cubic Li2Se (110) on tetragonal AgInS2 (101), coincidence cell 2 by ML-r²SCAN+rVV10 (remark: this method failed a lab check) -> interfacial work of separation 0.69 J m⁻²
rhombohedral RbLaO2 (10-14) on tetragonal CaMoO4 (101) by ML-r²SCAN+rVV10 (remark: this method failed a lab check) -> interfacial work of separation 0.88 J m⁻²
hexagonal Tm (0001) on TiO2 (100) [P42/mnm] by ML-r²SCAN+rVV10 (remark: this method failed a lab check) -> interfacial work of separation 3.21 J m⁻²
P63/mmc AuSn(10-11) on P63mc GaN(10-10) by ML-r²SCAN+rVV10 (remark: this method failed a lab check) -> interfacial work of separation 1.64 J m⁻²